Compound, Symmetry, System, Functional, Remark, Result
MgIn2B28, P1, -, ML-DFT-r2SCAN, -, effective mass (holes) 1.10 m_0
Co2SnP, Pnma, -, ML-DFT-r2SCAN, -, intraband plasma frequency 2.41 eV
Ba2YTaS6, P-1, -, ML-r²SCAN+rVV10, -, static dielectric constant κ 55.0
NiB on InAlP2(001), -, -, ML-DFT-r2SCAN, -, specific interfacial energy 0.87 J m-2
Hf2TiN, P63/mmc, -, ML-DFT-r2SCAN, -, G 86 GPa
Na2Y6Mg7InFe2, Immm, -, ML-r²SCAN+rVV10, -, intraband plasma frequency 2.17 eV
Cs3CoF5, I4/mcm, -, ML-DFT-HSE06, -, estimated bandgap 5.31 eV
HfZr3O8, P1, Nb incorporated on the Zr sublattice, ML-DD-RSH-CAM, further charges may be stable, transition level ε(+1/0) measured from the VBM 4.16 eV
Na4OCl2, I4/mmm, -, ML-DFT-r2SCAN, -, static dielectric constant κ 8.7
Rb3FeO3, C2/m, -, ML-r²SCAN+U and HSE06, -, high-frequency dielectric constant 3.00
junction between PbZrO3 and PbZr0.5Ti0.5O3 on BaSn0.5Ge0.5O3(001), -, -, an ML model of a dielectric-dependent hybrid + SOC, this method failed a lab check, Ec(PbZr0.5Ti0.5O3) - Ec(PbZrO3) -0.10 eV
"Sr2ZnN2 (001) (I4/mmm)/Ca2Ge (100) (Pnma) stack, lattice match 2", -, -, ML-r²SCAN+rVV10 with HSE06 band edges, -, Ev(Sr2ZnN2) - Ev(Ca2Ge) -1.33 eV